# Machine-learning estimates for materials that may not exist

At the ML-r2SCAN+rVV10 with HSE06 band edges level, monolayer InSe on AuAl2(111) (remark: this method failed a lab check) shows an n-type Schottky barrier height of 0.19 eV.
According to ML-r2SCAN+rVV10 with HSE06 band edges, 1L-PtS2 on an Ir(100) electrode (remark: this method failed a lab check) has an n-type Schottky barrier height of 1.27 eV.
At the ML-r2SCAN+rVV10 with HSE06 band edges level, 1L-Bi2Se3 on a TiTe2 electrode (remark: this method failed a lab check) shows an n-type Schottky barrier height of -0.37 eV.
According to ML-r2SCAN+rVV10 with HSE06 band edges, 1L-GaTe on a Ti(0001) electrode (remark: this method failed a lab check) has an n-type Schottky barrier height of 0.67 eV.